Nb3Mn8Ga in P3m1
functional: ML-r2SCAN meta-GGA
modulus of rigidity (G): 83 GPa

Ag₂HgGeCa₂S₂ in Pc, monoclinic
functional: ML-r2SCAN meta-GGA
modulus of rigidity (G): 22.9 GPa

Sc-W-Ni compound ScWNi₄ in Cmmm, orthorhombic
functional: ML-r2SCAN meta-GGA
modulus of rigidity (G): 82 GPa

Ta-Mo-Rh compound Ta₅Mo₄Rh in P4/mmm, tetragonal
functional: ML-r2SCAN meta-GGA
modulus of rigidity (G): 80 GPa